Estimated by a model fitted to DFT

Co2B(101) covered by MoP(10-10)
functional: estimated r2SCAN+rVV10
work of separation (WoS): 3.75 J/m^2

P4/nmm CaHI(001) on Cmcm AgCuS(010)
functional: estimated r2SCAN+rVV10
work of separation (WoS): 0.29 J/m^2

R-3m Bi(01-12) on P4/mmm TiAlN2(001) [rock salt (100)]
functional: estimated r2SCAN+rVV10
work of separation (WoS): 1.26 J/m^2

MgCl2(0001) covered by CuS(0001)
functional: estimated r2SCAN+rVV10
remark: this method failed a lab check: work of separation
work of separation (WoS): 0.4 J/m^2

OsSi(110) covered by LaVO4(001)
functional: estimated r2SCAN+rVV10
work of separation (WoS): 1.16 J/m^2

Fe3O4(100) covered by Fe(110)
functional: estimated r2SCAN+rVV10
work of separation (WoS): 2.66 J/m^2

ZnF2(101) covered by LiRhO2(10-14)
functional: estimated r2SCAN+rVV10
work of separation (WoS): 1.25 J/m^2

LaScO3(100) covered by orthorhombic CaSnO3(001)
functional: estimated r2SCAN+rVV10
work of separation (WoS): 2.99 J/m^2

In(101) covered by Ti3AlC(100)
functional: estimated r2SCAN+rVV10
work of separation (WoS): 2.21 J/m^2

CaCN2(11-20) covered by NaCl(110)
functional: estimated r2SCAN+rVV10
work of separation (WoS): 0.41 J/m^2

Im-3m Cr(100) on Im-3m K(100)
functional: estimated r2SCAN+rVV10
work of separation (WoS): 0.63 J/m^2

Li(110) coating on LiF(001) (rock salt structure)
functional: estimated r2SCAN+rVV10
remark: this method failed a lab check: a work of adhesion's change between two substrates
interfacial cleavage energy: 0.37 J/m^2

MgAl2C2(10-11) covered by MoB(001)
functional: estimated r2SCAN+rVV10
remark: this method failed a lab check: work of separation
work of separation (WoS): 1.54 J/m^2

Pb(001) coating on Ta-terminated TaN(10−11) (tungsten carbide structure)
functional: estimated r2SCAN+rVV10
remark: this method has passed no lab check, and failed one on pairs that react
interfacial cleavage energy: 2.23 J/m^2

TiTc(100) covered by SrAg5(0001)
functional: estimated r2SCAN+rVV10
work of separation (WoS): 2.42 J/m^2

CaPdF6(01-12) covered by Ba3MgNb2O9(0001)
functional: estimated r2SCAN+rVV10
work of separation (WoS): 1.07 J/m^2

Al(110) covered by LaZn(110)
functional: estimated r2SCAN+rVV10
work of separation (WoS): 2.01 J/m^2

Ti3O(10-10) covered by body-centered cubic W(100)
functional: estimated r2SCAN+rVV10
work of separation (WoS): 4.67 J/m^2

ScNi2(110) covered by WTe2(001)
functional: estimated r2SCAN+rVV10
work of separation (WoS): 1.68 J/m^2

AlN(10-10) covered by CaTi2O4(010)
functional: estimated r2SCAN+rVV10
remark: this method failed a lab check: work of separation
work of separation (WoS): 2.42 J/m^2

BaBiO3(111) covered by BaAg2(112)
functional: estimated r2SCAN+rVV10
remark: this method failed a lab check: work of separation
work of separation (WoS): 2.01 J/m^2

FeAl6(100) covered by Y5Si3(10-10)
functional: estimated r2SCAN+rVV10
work of separation (WoS): 2.7 J/m^2

Mo2C(111) covered by FeNi(101)
functional: estimated r2SCAN+rVV10
work of separation (WoS): 3.64 J/m^2

NaScO2(0001) covered by Pd2Si(11-21)
functional: estimated r2SCAN+rVV10
remark: this method failed a lab check: work of separation
work of separation (WoS): 0.77 J/m^2

BeS(100) covered by BaSiF6(10-10)
functional: estimated r2SCAN+rVV10
work of separation (WoS): 0.57 J/m^2

ThN(100) covered by Tb(10-10)
functional: estimated r2SCAN+rVV10
work of separation (WoS): 2.08 J/m^2

CuTe(001) covered by Na(100)
functional: estimated r2SCAN+rVV10
work of separation (WoS): 0.96 J/m^2

NaMgF3(101) covered by BaMoO4(101)
functional: estimated r2SCAN+rVV10
work of separation (WoS): 0.58 J/m^2

Sc3InN(110) covered by Pt2Ge(10-11)
functional: estimated r2SCAN+rVV10
work of separation (WoS): 3.77 J/m^2

Ga4GeO8(201) covered by Ti2GaN(10-11)
functional: estimated r2SCAN+rVV10
remark: this method failed a lab check: work of separation
work of separation (WoS): 3.05 J/m^2

Zr3Te(110) covered by Pt3Si(10-1)
functional: estimated r2SCAN+rVV10
work of separation (WoS): 5.23 J/m^2

rhombohedral Al2O3(01-12) covered by RuAl(110)
functional: estimated r2SCAN+rVV10
remark: this method failed a lab check: work of separation
work of separation (WoS): 1.55 J/m^2